Machine-learning estimates, not calculations

## SiC (P63mc), Mo migration by the interstitial mechanism, 4H, charge +4
estimated r2SCAN meta-GGA results
migration barrier: 2.6 eV

## m-HfO$_{2}$, Al–Cu defect pair (Al$_{\mathrm{Hf}}$–Cu$_{\mathrm{i}}$)
ML-predicted HSE06 hybrid DFT results
remark: shallow levels aren't counted
(1+/0) defect level above the top of the valence band: 2.87 eV

## α-GaN, F–Ga defect pair (F$_{\mathrm{i}}$–Ga$_{\mathrm{i}}$)
ML-estimated HSE06 hybrid DFT results
pair binding energy for F$_{\mathrm{i}}^{1-}$ + Ga$_{\mathrm{i}}^{1+}$ → (F$_{\mathrm{i}}$–Ga$_{\mathrm{i}}$)$^{0}$ (energy cost of separating the pair): 1.11 eV

## alpha-Al$_{2}$O$_{3}$ (R-3c, No. 167), Fe–Co defect pair (Fe$_{\mathrm{Al}}$–Co$_{\mathrm{i}}$)
ML-estimated HSE06 hybrid DFT results
pair binding energy for Fe$_{\mathrm{Al}}^{0}$ + Co$_{\mathrm{i}}^{1+}$ → (Fe$_{\mathrm{Al}}$–Co$_{\mathrm{i}}$)$^{1+}$ (energy cost of separating the pair): 0.87 eV